{"formula": "Be2SnAs6", "sg": "C2/m, no. 12", "xc": "ML-HSE06", "estimated band gap [eV]": 0.26}